Tl2LaPuSe4 (P2/m) by ML-r2SCAN => bulk modulus 36.8 GPa
Pd3CrSe2S2 (Cmm2) by ML-r2SCAN => bulk modulus 42.4 GPa